{"compound": "MnGaGe3N3", "space_group": "P63/mmc", "method": "ML-r2SCAN", "single-crystal elastic constant C11 [GPa]": 261}
{"compound": "KLuBeS3", "space_group": "C2/c", "method": "ML-r2SCAN", "single-crystal elastic constant C11 [GPa]": 86}
{"compound": "Ni5Zn4In", "space_group": "P4/mmm", "method": "ML-r2SCAN", "single-crystal elastic constant C11 [GPa]": 204}
{"compound": "AgSn2Sb3", "space_group": "Cc", "method": "ML-r2SCAN+rVV10", "single-crystal elastic constant C11 [GPa]": 71}
{"compound": "Zn2MoO5", "space_group": "C2", "method": "ML-r2SCAN", "single-crystal elastic constant C11 [GPa]": 149}
{"compound": "Mo2Ge3", "space_group": "P-4c2", "method": "ML-r2SCAN", "single-crystal elastic constant C11 [GPa]": 329}
{"compound": "Y5TiGe", "space_group": "P4/nmm", "method": "ML-r2SCAN", "single-crystal elastic constant C11 [GPa]": 88}
{"compound": "Y5Ti3CuPd", "space_group": "P63/mmc", "method": "ML-r2SCAN", "single-crystal elastic constant C11 [GPa]": 105}
{"compound": "Y8SnSe3O3", "space_group": "R-3m", "method": "ML-r2SCAN", "single-crystal elastic constant C11 [GPa]": 144}
{"compound": "Nb2SnTeSO12", "space_group": "P1", "method": "ML-r2SCAN+rVV10", "single-crystal elastic constant C11 [GPa]": 123}
{"compound": "Hf2Pt2InSb", "space_group": "I-42d", "method": "ML-r2SCAN", "single-crystal elastic constant C11 [GPa]": 222}
{"compound": "MgPt2", "space_group": "Fd-3m", "method": "ML-r2SCAN", "single-crystal elastic constant C11 [GPa]": 239}
{"compound": "Eu3ZnCd2H9", "space_group": "P-6m2", "method": "ML-r2SCAN", "single-crystal elastic constant C11 [GPa]": 91}
{"compound": "In3Fe8NiPd12", "space_group": "P4/mmm", "method": "ML-r2SCAN", "single-crystal elastic constant C11 [GPa]": 242}
{"compound": "CrTi4S8", "space_group": "P63/mmc", "method": "ML-r2SCAN", "single-crystal elastic constant C11 [GPa]": 158}
{"compound": "ZrSc2Ga3Pt3", "space_group": "Amm2", "method": "ML-r2SCAN", "single-crystal elastic constant C11 [GPa]": 214}
{"compound": "GeZn3", "space_group": "Pm-3m", "method": "ML-r2SCAN", "single-crystal elastic constant C11 [GPa]": 109}
{"compound": "YZr2In9B7", "space_group": "P6/mmm", "method": "ML-r2SCAN", "single-crystal elastic constant C11 [GPa]": 218}
{"compound": "Ba3Sr2Ca2Pd9Au", "space_group": "R-3m", "method": "ML-r2SCAN", "single-crystal elastic constant C11 [GPa]": 96}
{"compound": "CoNiAs4", "space_group": "P21/c", "method": "ML-r2SCAN", "single-crystal elastic constant C11 [GPa]": 244}
{"compound": "Y5ScAl6", "space_group": "Immm", "method": "ML-r2SCAN", "single-crystal elastic constant C11 [GPa]": 112}
{"compound": "Ba4Ca2SiGe4As8", "space_group": "C2", "method": "ML-r2SCAN+rVV10", "single-crystal elastic constant C11 [GPa]": 82}
{"compound": "Cu3SnTe4", "space_group": "I-42m", "method": "ML-r2SCAN", "single-crystal elastic constant C11 [GPa]": 72}
{"compound": "Pd2WSn6", "space_group": "C222", "method": "ML-r2SCAN", "single-crystal elastic constant C11 [GPa]": 153}
{"compound": "Pt2Ti3Nb(AsO4)6", "space_group": "R3", "method": "ML-r2SCAN+U", "single-crystal elastic constant C11 [GPa]": 107}
{"compound": "LaRhAl5", "space_group": "P4/mmm", "method": "ML-r2SCAN", "single-crystal elastic constant C11 [GPa]": 194}
{"compound": "Y2CoSi2", "space_group": "C2/m", "method": "ML-r2SCAN", "single-crystal elastic constant C11 [GPa]": 190}
{"compound": "ZnYIr4Ge4", "space_group": "P4/mmm", "method": "ML-r2SCAN", "single-crystal elastic constant C11 [GPa]": 275}
{"compound": "W2Pt4Cu", "space_group": "I4/mmm", "method": "ML-r2SCAN", "single-crystal elastic constant C11 [GPa]": 457}
{"compound": "Ti12Sn4P4CN2", "space_group": "I-4m2", "method": "ML-r2SCAN", "single-crystal elastic constant C11 [GPa]": 243}
{"compound": "Ba4GeAs4", "space_group": "P-43n", "method": "ML-r2SCAN+rVV10", "single-crystal elastic constant C11 [GPa]": 73}
{"compound": "Hg3Ta2(SO4)Br10", "space_group": "Fdd2", "method": "ML-r2SCAN+rVV10", "single-crystal elastic constant C11 [GPa]": 39}